Surrogate-model predictions

At the ML-estimated r²SCAN+rVV10 level, Ca3BN3(110) (P4/mmm) on top of MgS(100) (Fm-3m) shows a work of interfacial separation of 0.76 J m⁻².

According to ML-estimated r²SCAN+rVV10, InGaN2(010) (Pmc21) [wurtzite (10-10)] on top of ScAl3C3(10-10) (P63/mmc) has a work of interfacial separation of 1.87 J m⁻².

According to ML-estimated r²SCAN+rVV10, LiZn(110) (Fd-3m) on top of PtCoO2(0001) (R-3m) has a work of interfacial separation of 4.74 J m⁻².

At the ML-estimated r²SCAN+rVV10 level, GeAsSe(001) (Pnna) on top of LiF(100) (Fm-3m) shows a work of interfacial separation of 0.21 J m⁻².

According to ML-estimated r²SCAN+rVV10, Pnma GdAlO3(100) on P-4m2 InGaSb2(100) [zincblende (110)] has a work of interfacial separation of 0.38 J m⁻².

According to ML-estimated r²SCAN+rVV10, NbTe2(20-1) (C2/m) on top of Cu6Sn5(100) (C2/c) has a work of interfacial separation of 0.71 J m⁻².

At the ML-estimated r²SCAN+rVV10 level, BiOCl(001) (P4/nmm) on top of Ge(110) (Fd-3m) shows a work of interfacial separation of 0.28 J m⁻².

At the ML-estimated r²SCAN+rVV10 level, Cr(110) (Im-3m) on top of Hf5Te4(110) (I4/m) shows a work of interfacial separation of 2.01 J m⁻².

At the ML-estimated r²SCAN+rVV10 level, Fm-3m ScB12(100) on Cmc21 Bi2GeO5(100) (remark: this method failed a lab check: work of separation) shows a work of interfacial separation of 2.45 J m⁻².

According to ML-estimated r²SCAN+rVV10, NaI(100) (Fm-3m) on top of Zr3GeO8(001) (I-42m) has a work of interfacial separation of 0.3 J m⁻².

At the ML-estimated r²SCAN+rVV10 level, Cu(111) (Fm-3m) on top of InGaZnO4(11-20) (R3m) (remark: this method failed a lab check: work of separation) shows a work of interfacial separation of 1.45 J m⁻².

At the ML-estimated r²SCAN+rVV10 level, I4/mmm NbPd3(101) on I4/mcm Pt3Ge(101) shows a work of interfacial separation of 4.65 J m⁻².

At the ML-estimated r²SCAN+rVV10 level, Pd2B(110) (Pnnm) on top of YB4(100) (P4/mbm) shows a work of interfacial separation of 3.05 J m⁻².

According to ML-estimated r²SCAN+rVV10, F-43m InP(110) on P63mc CdS(11-20) has a work of interfacial separation of 0.58 J m⁻².

At the ML-estimated r²SCAN+rVV10 level, Cu(111) on LiTaO3(11−20) (lithium niobate structure) (remark: this method failed a lab check: a work of adhesion's change between two substrates) shows a work of separation (WoS) of 0.88 J m⁻².

At the ML-estimated r²SCAN+rVV10 level, Bi2OS2(001) (P4/nmm) on top of SrZnF4(101) (I41/a) shows a work of interfacial separation of 0.47 J m⁻².

At the ML-estimated r²SCAN+rVV10 level, TiB2(0001) (P6/mmm) on top of Mg4Ta2O9(0001) (P-3c1) (remark: this method failed a lab check: work of separation) shows a work of interfacial separation of 2.68 J m⁻².

According to ML-estimated r²SCAN+rVV10, P4/mmm Sr2Nb5O9(001) on I4/mmm La2BiO2(101) has a work of interfacial separation of 1.1 J m⁻².

At the ML-estimated r²SCAN+rVV10 level, Pm-3m HoTl(100) on I4/mcm Mo2B(101) shows a work of interfacial separation of 3.79 J m⁻².

According to ML-estimated r²SCAN+rVV10, P6222 NbGe2(10-10) on Pm-3m SrTiO3(110) (remark: this method failed a lab check: work of separation) has a work of interfacial separation of 1.61 J m⁻².

According to ML-estimated r²SCAN+rVV10, Nb3Ge(111) (Pm-3n) on top of Mo3Ga(111) (Pm-3n) has a work of interfacial separation of 5.19 J m⁻².

According to ML-estimated r²SCAN+rVV10, AgMg(110) on top of CaF2(110) (fluorite structure) (remark: this method failed a lab check: a work of adhesion's change between two substrates) has a work of separation (WoS) of 0.65 J m⁻².

According to ML-estimated r²SCAN+rVV10, Cr3C2(100) (Pnma) on top of CdS(110) (F-43m) (remark: this method failed a lab check: work of separation) has a work of interfacial separation of 2.1 J m⁻².

At the ML-estimated r²SCAN+rVV10 level, Pnnm PtGe2(101) on Pm-3m ScPd3(100) shows a work of interfacial separation of 3.05 J m⁻².